Surrogate-model predictions

estimated r2SCAN+rVV10 predicts that a film of tetragonal Si₃Ge (110) [diamond structure (100)] on tetragonal AlGaAs₂ (001) [zincblende (100)] has a work of separation of 2.9 J/m².

estimated r2SCAN+rVV10 gives a film of hexagonal NbB₂ (10-11) on TiSi₂ (001) [Cmcm] a work of separation of 2.59 J/m².

estimated r2SCAN+rVV10 gives a film of hexagonal ScTe (10-10) on tetragonal Fe₂B (101) a work of separation of 1.22 J/m².

estimated r2SCAN+rVV10 gives CoO-terminated PtCoO₂ (01−11) with a Ce (111) overlayer (remark: this method has passed no lab check, and failed one on pairs that react) a work of separation of 4.05 J/m².

estimated r2SCAN+rVV10 gives W₂B (101) with a Rh (001) overlayer (remark: this method has passed no lab check, and failed one on pairs that react) a work of separation of 6 J/m².

estimated r2SCAN+rVV10 gives a film of cubic FeRh (100) on ε-Cu₁₅Si₄ (100) a work of separation of 3.56 J/m².

estimated r2SCAN+rVV10 predicts that a film of L12 NbIr₃ (100) on orthorhombic SrSn (111) has a work of separation of 3.27 J/m².

estimated r2SCAN+rVV10 predicts that P213 FeSi(110) on P-4m2 InGaSb2(001) [zincblende (100)] has a work of separation of 1.68 J/m².

estimated r2SCAN+rVV10 gives Al(001) on ScPO4(100) (zircon structure) (remark: this method failed a lab check: a work of adhesion's change between two substrates) a work of separation of 0.58 J/m².

estimated r2SCAN+rVV10 predicts that a film of hexagonal Mg (10-11) on bcc Na (100) has a work of separation of 0.71 J/m².

estimated r2SCAN+rVV10 gives Ta-terminated ε-TaN-type TaN (0001) with a Pt (001) overlayer (remark: this method has passed no lab check, and failed one on pairs that react) a work of separation of 6.44 J/m².

estimated r2SCAN+rVV10 predicts that a film of tetragonal ZrAl₃ (001) on cubic Rb₂Se (111) (remark: this method failed a lab check: work of separation) has a work of separation of 0.29 J/m².

estimated r2SCAN+rVV10 predicts that Fm-3m AcH2(111) on P6/mmm YGa2(11-20) has a work of separation of 1.96 J/m².

estimated r2SCAN+rVV10 gives a film of orthorhombic Ti₆Ge₅ (010) on tetragonal TlInSe₂ (110) (remark: this method failed a lab check: work of separation) a work of separation of 1.56 J/m².

estimated r2SCAN+rVV10 predicts that a film of monoclinic NiPS₃ (001) on rocksaline MgMoN₂ (0001) has a work of separation of 1.21 J/m².

estimated r2SCAN+rVV10 gives Fm-3m TaC(100) on Pm-3m MgAu(111) a work of separation of 1.57 J/m².